{"compound": "MgZn₄S₅", "space_group": "Imm2", "method": "ML-r²SCAN+rVV10", "energy of formation [eV per atom]": -1.11}
{"compound": "Li₄PbPtO₆", "space_group": "P1̄", "method": "ML-r²SCAN", "electronic permittivity by r2SCAN": 4.84}
{"compound": "Nb₃Si on top of a-Al₂O₃, with 2 interfacial O atoms per nm²", "method": "ML-r²SCAN", "remark": "a learned potential made the glass", "unrelaxed work of separation [J/m²]": 2.43}
{"compound": "Ta5Ni3", "space_group": "Cmmm", "method": "ML-r²SCAN", "estimated band gap [eV]": 0.00}
{"compound": "K₉U₂WO₆F₁₅", "space_group": "Cmmm", "method": "ML-GGA-PBEsol", "bulk modulus [GPa]": 28.6}
{"compound": "Ge(110)/TaCr₂ interface", "method": "ML-r²SCAN", "interface energy [J/m²]": 0.98}
{"compound": "Ga₆Zn₂B", "space_group": "Fm3̄m", "system": "neutral missing zinc atom, zinc chemical potential at its upper limit", "method": "ML-r²SCAN", "defect formation energy [eV]": 0.04}
{"compound": "Pt3Te4 on Si(111)", "method": "ML-r²SCAN", "interface energy [J/m²]": -0.22}
{"compound": "Na₂B₅C₂N₃(001) surface", "space_group": "P2₁/c", "method": "ML-r²SCAN", "ionization potential [eV]": 1.76}
{"compound": "Pd(001) coating on BiOCl(001)", "method": "ML-r²SCAN+rVV10", "remark": "this method failed a lab check", "work of separation [J/m²]": 0.68}
{"compound": "WSSe monolayer (Se side down) supported on In(101)", "method": "ML-r²SCAN+rVV10", "unrelaxed work of separation [J/m²]": 0.40}
{"compound": "Zn₂In₂Ga₆N₉", "space_group": "P3m1", "system": "neutral missing indium atom, indium chemical potential at its upper limit", "method": "ML-r²SCAN", "defect formation energy [eV]": 0.44}
{"compound": "Na₃Li₃Al₄In₂B₄O₁₈", "space_group": "P2₁/m", "method": "ML-r²SCAN", "static permittivity": 8.3}
{"compound": "α-Ga₂O₃(112̄0)/Rh₂Si interface", "method": "ML-r²SCAN", "interface energy [J/m²]": 0.96}
{"compound": "monolayer SnSe2 on graphite", "method": "ML-r²SCAN+rVV10 with HSE06 band edges", "remark": "this method failed a lab check", "electron barrier [eV]": 0.19}
{"compound": "stack with a mixed oxide of lutetium (75%) and phosphorus (25%) between amorphous SiO₂ and amorphous HfO₂", "method": "ML-r²SCAN", "remark": "a learned potential made the glass; this method failed a lab check; the HfO2 is largely crystalline", "threshold shift [V]": -0.247}